Machine-learning estimates, not calculations

compound & functional & separation work [J/m^2] \\
\hline
Fd-3m YPt2(100) on Cmcm TiSi2(010) & ML-r²SCAN+rVV10 & 3.32 \\